Compound	Space group	Theory	Density [g/cm3]
tetragonal Na<sub>3</sub>Mn<sub>4</sub>PdSe<sub>24</sub>	P4mm, tetragonal	ML-r2SCAN	4.79
orthorhombic Rb<sub>2</sub>HfSeS<sub>2</sub>	Cmcm, orthorhombic	ML-r2SCAN+rVV10	4.38